Compound & Space group & Theory & Bulk resistivity at room temperature [μΩ·cm] \\
\hline
ZrNb$_{3}$C$_{4}$ & R$\bar{3}$m, No. 166 & ML-DFT-PBEsol & 28 \\
YAlB$_{4}$ & P$\bar{3}$m1, No. 164 & ML-DFT-PBEsol & 10 \\
La$_{2}$TePd$_{6}$S$_{7}$ & P$\bar{6}$, No. 174 & ML-DFT-r2SCAN & 112 \\
ZrTa2Pd9 & I4/mmm & ML-PBEsol + spin-orbit coupling & 16 \\
LiScMnAl$_{4}$V$_{8}$ & P3m1, No. 156 & ML-DFT-r2SCAN & 124 \\
PrRhSb & P6$_{3}$mc, No. 186 & ML-DFT-r2SCAN & 92 \\
Nb6Ni16Ge7 & Fm-3m & ML-DFT-r2SCAN & 99 \\
AuAl$_{8}$ & I4/mmm, No. 139 & ML-DFT-r2SCAN & 5 \\
Zr$_{3}$NbBi$_{2}$As$_{2}$ & P2/m, No. 10 & ML-DFT-PBEsol & 54 \\
Pd5TlN2 & I4/mmm & ML-DFT-r2SCAN & 47 \\
ZrV$_{2}$Ga$_{4}$ & I4/mmm, No. 139 & ML-DFT-PBEsol & 43 \\
La3Nb12Zn4Ga27Pd & R3c & ML-DFT-r2SCAN & 67 \\